Rough figures, taken from calculations and perturbed at random.

Here the highest saddle-point energy for solute jumps for As migration by the vacancy mechanism in InP (F-43m, zinc-blende, on P's site, paired with a vacancy of P, charge -1) is given by approximate DFT-r2SCAN as about 2.3 eV.
Question: For Al migration by the vacancy mechanism in GaSb (F-43m, zinc-blende, on Ga's site, paired with a vacancy of Ga, charge -3), what is the highest saddle-point energy for solute jumps in approximate DFT-r2SCAN? Answer: about 1.59 eV.
Entry for vacancy-assisted diffusion of substitutional Al on Hf sites in hafnium(IV) oxide (Pca21, polar orthorhombic, charge state -5) (remark: The guest and the vacancy have formal charges of one sign, so they may repel, and be kept together only by the definition): approximate DFT-r2SCAN highest saddle-point energy for solute jumps = about 1.73 eV.
We report the approximate DFT-r2SCAN highest saddle-point energy for solute jumps for Ge migration by the vacancy mechanism in NiSi2 (Fm-3m, fluorite-type, on Ni's site, paired with a vacancy of Ni) (remark: In r2SCAN the search met a form with two or more host atoms on other elements' sites, 3.1 eV under the path's top) as 1.2 eV.
Evaluating the highest saddle-point energy for solute jumps for vacancy-assisted diffusion of substitutional Pd on W sites in wolfram (Im-3m, bcc) with approximate DFT-r2SCAN gives 0.73 eV.
According to approximate DFT-HSE06, the highest saddle-point energy for solute jumps for vacancy-assisted diffusion of substitutional Cu on Zn sites in zinc telluride (F-43m, zinc-blende, charge state -3) (remark: The guest and the vacancy have formal charges of one sign, so they may repel, and be kept together only by the definition) equals about 1.60 eV.
For vacancy-assisted diffusion of substitutional Sn on La sites in lanthanum sesquioxide (P-3m1, hexagonal, charge state -2), the approximate DFT-r2SCAN highest saddle-point energy for solute jumps is 1.6 eV.
The approximate DFT-r2SCAN number for the highest saddle-point energy for solute jumps of vacancy-assisted diffusion of substitutional Mo on Ni sites in nickel disilicide (Fm-3m, fluorite-type) (remark: In r2SCAN the search met a form with two or more host atoms on other elements' sites, 2.7 eV under the path's top; The r2SCAN search in 96 sites also met a path whose top is at only about 2.5 eV) is about 3.0 eV.
For vacancy-assisted diffusion of substitutional Si on Ti sites in titanium(IV) oxide (I41/amd, anatase, charge state -4), the approximate DFT-HSE06 highest saddle-point energy for solute jumps is about 1.50 eV.
What does approximate DFT-HSE06 give for the highest saddle-point energy for solute jumps of vacancy-assisted diffusion of substitutional Ge on Ga sites in gallium sesquioxide (C2/m, β-phase, charge state -2)? about 2.4 eV.
For vacancy-assisted diffusion of substitutional N on As sites in aluminium arsenide (F-43m, zinc-blende, charge state -1), the highest saddle-point energy for solute jumps at the approximate DFT-r2SCAN level of theory is 2.2 eV.
The predicted highest saddle-point energy for solute jumps for vacancy-assisted diffusion of substitutional Mg on Hf sites in hafnium(IV) oxide (P21/c, monoclinic, charge state -6) (remark: The guest and the vacancy have formal charges of one sign, so they may repel, and be kept together only by the definition), using approximate DFT-r2SCAN, is 1.4 eV.
Next is vacancy-assisted diffusion of substitutional Zn on Al sites in aluminum(III) oxide (R-3c, corundum, charge state -4) (remark: The guest and the vacancy have formal charges of one sign, so they may repel, and be kept together only by the definition), where approximate DFT-r2SCAN puts the highest saddle-point energy for solute jumps at 1.57 eV.
For a system consisting of vacancy-assisted diffusion of substitutional F on N sites in boron nitride (F-43m, zinc-blende, charge state +3) (remark: The guest and the vacancy have formal charges of one sign, so they may repel, and be kept together only by the definition), the approximate DFT-HSE06 highest saddle-point energy for solute jumps is about 4.77 eV.
Within the approximate DFT-HSE06 approximation, the highest saddle-point energy for solute jumps for vacancy-assisted diffusion of substitutional N on O sites in yttrium aluminium garnet (Ia-3d, garnet, charge state -1) (remark: At the highest saddle the closed shell isn't the lowest electronic state) takes the value about 2.8 eV.
For vacancy-assisted diffusion of substitutional Sc on Zn sites in zinc monoselenide (F-43m, zinc-blende, charge state -1), the highest saddle-point energy for solute jumps at the approximate DFT-HSE06 level of theory is about 0.52 eV.
This section concerns Ca migration by the vacancy mechanism in ZnSe (F-43m, zinc-blende, on Zn's site, paired with a vacancy of Zn, charge -2) (remark: The r2SCAN search in 128 sites also met a path whose top is at only about 1.3 eV), whose highest saddle-point energy for solute jumps in approximate DFT-r2SCAN is 0.39 eV.
